Throughout this document, values are a machine-learned model's estimates of what the named functional would produce, not calculations or measurements. Some random noise has been added.

Based on ML-r2SCAN, the segregation energy for substitutional Ga at the interface of Cr3Si (A15) on Si(110) (remark: an idealized interface) is estimated at -0.80 eV.
The table lists the ML-r2SCAN interface segregation energy for amorphous Al0.7Ca0.3O1.35 on SiGe3(001) with a single Au interstitial at the interface (remark: an idealized interface; a learned potential made the glass) as -1.25 eV.
The ML-r2SCAN segregation energy (energy change on moving the dopant from inside the semiconductor to its most stable interface site) for an interstitial Fe atom in the interfacial region of LaS/Ge(001) (remark: an idealized interface) is -2.2 eV.
Turning to an extra C atom between lattice sites at the interface between amorphous Lu0.8Nb0.2O1.7 and Ge(001) (remark: an idealized interface; a learned potential made the glass), the ML-r2SCAN dopant segregation energy (best interface site relative to the semiconductor interior, negative if the interface is preferred) amounts to -1.57 eV.
We report the ML-r2SCAN bulk-to-interface transfer energy (dopant energy at the best interface site minus that in the semiconductor) for substitutional S at the interface that Si(111) forms with Mo3Ge (remark: an idealized interface) as about -2.3 eV.
When a single B interstitial at the interface between RuZn3 and Si(001) (remark: an idealized interface) is treated with ML-r2SCAN, the segregation energy (final minus initial energy as the dopant leaves the semiconductor interior for the best interface site) is -3.4 eV.
